Estimated by a model fitted to DFT

Within estimated HSE06, the Pt-on-Si substitution adjacent to Sc on the C sublattice in 3C-SiC (remark: shallow levels aren't counted) is found to have a +1/0 thermodynamic level (from VBM) of 1.09 eV.
Br on N's site next to Sn on Ga's site in wurtzite GaN in P63mc was studied in ML-HSE06 (remark: shallow levels aren't counted), where its +3/+1 level relative to the VBM equals 2.16 eV.
Within ML-predicted HSE06, Mo on Al's site next to Si on Al's site in α-Al2O3 in R-3c (remark: shallow levels aren't counted) is found to have a transition level above valence band (+1/0) of 5.72 eV.
Within surrogate HSE06, a C_i interstitial next to interstitial O in bixbyite In2O3 in Ia-3 (remark: shallow levels aren't counted) is found to have a +2/0 level relative to the VBM of 2.41 eV.